Surrogate-model predictions

ML-r2SCAN+rVV10 run on film of magnesium aluminate (100) on cesium germanium iodide (11-20) finished: work of separation W_sep = 0.6 J/m^2
ML-r2SCAN+rVV10 run on Pm-3m ScAl3(110) on P-3m1 Ta2C(0001) finished: work of separation W_sep = 3.65 J/m^2
ML-r2SCAN+rVV10 run on film of Nb3B4(001) on Ag3Sn(100) finished: work of separation W_sep = 2.96 J/m^2
ML-r2SCAN+rVV10 run on copper(001)/Al-terminated Ta2AlC(0001) interface (remark: this method has passed no lab check, and failed one on pairs that react) finished: work of separation W_sep = 3.57 J/m^2
ML-r2SCAN+rVV10 run on film of CaAg(001) on BiAlO3(11-20) (remark: this method failed a lab check: work of separation) finished: work of separation W_sep = 2.54 J/m^2
ML-r2SCAN+rVV10 run on film of ZrRh3(100) on Ba2Nb5O9(001) finished: work of separation W_sep = 2 J/m^2
ML-r2SCAN+rVV10 run on P6/mmm TiB2(10-12) on P-3m1 CaZn2As2(0001) (remark: this method failed a lab check: work of separation) finished: work of separation W_sep = 2.06 J/m^2
ML-r2SCAN+rVV10 run on film of RbPrSe2(0001) on rhombohedral gallium oxide (0001) finished: work of separation W_sep = 0.7 J/m^2
ML-r2SCAN+rVV10 run on film of Hf5Te4(110) on lead(100) finished: work of separation W_sep = 0.85 J/m^2
ML-r2SCAN+rVV10 run on film of PrPt2(110) on neodymium aluminate (10-14) (remark: this method failed a lab check: work of separation) finished: work of separation W_sep = 1.94 J/m^2
ML-r2SCAN+rVV10 run on film of Pd3B(001) on V6Si5(110) finished: work of separation W_sep = 3.59 J/m^2
ML-r2SCAN+rVV10 run on film of Ca2ZnN2(110) on barium trisulfide (001) finished: work of separation W_sep = 0.36 J/m^2